Neural-network predictions for possibly hypothetical materials (not first-principles results)

Calculations on Y2LuWO8 (space group Cmmm) with ML-DFT-r2SCAN yield a D(E_F) of 0.337 per eV per atom.

With ML-DFT-r2SCAN, we obtain for Li₃Fe₄Ni₄AgO₄ (space group R-3m) a spin polarization at the Fermi level of -58 %.

With ML-DFT-r2SCAN, we obtain for Cd₂Fe₃In (space group Fmmm) a visible light transmittance of a 10 nm film of 28.1 %.

With ML-DFT-r2SCAN, we obtain for Ca2W3Zn (space group Fmmm) an rms Fermi velocity ⟨v_F²⟩^(1/2) of 4.32 ×10⁵ m/s.

Calculations on Nd₂NiSiO₆ (space group P2₁/c) with ML-DFT-r2SCAN (remark: 4f levels left out) yield a predicted direct band gap of 3.15 eV.

Calculations on Cr₂ZnAl (space group Pmmn) with ML-DFT-r2SCAN yield a highest magnetic moment on any atom of 3.16 Bohr magnetons.

Calculations on RuMn₃Rh₄ (space group Im-3m) with ML-DFT-r2SCAN yield a reflectance (λ = 650 nm) of 66.6 %.

Calculations on LiCd₃Os₂O₉ (space group R-3m) with ML-DFT-r2SCAN yield a density of states at the Fermi level with spin-orbit coupling of 0.261 per eV per atom.

Calculations on Sr₂AgAu (space group Amm2) with ML-DFT-r2SCAN yield a negative ratio of transverse to axial strain of 0.301.

With ML-DFT-r2SCAN, we obtain for Pd2GaIn (space group Fm-3m) an interband ε_2 at 3 eV of 9.8.

Calculations on LaRhO₃ (space group Imma) (300 K) with ML-DFT-r2SCAN yield a percentage contribution of four-phonon processes to the scattering of heat-carrying phonons of 9.5.

With ML-DFT-r2SCAN, we obtain for SrTl2S4 (space group Fddd) a predicted change in the smallest direct energy gap per unit volumetric strain of -0.95 eV.